Machine-learning estimates, not calculations

[ML-predicted HSE06] hexagonal La2O3 [P-3m1], Lu on La's site next to Mo on La's site: neutral complex dissociation energy = 0.12 eV
[ML-predicted HSE06] 3C-SiC, P_Si substitutional defect immediately neighbouring N at an interstitial site: pair binding energy at total charge 0 = 0.99 eV
[ML-HSE06] α-GaN, I_N substitutional defect adjacent to Sc on the Ga sublattice: fixed-charge binding energy (q = 0) = 0.28 eV
[surrogate HSE06] wurtzite AlN [P63mc], Cl occupying one N site directly beside one Be atom in place of a host Al atom: charge-conserving binding energy for Be_Al(-1) + Cl_N(0) → Be_Al–Cl_N(-1) = 1.17 eV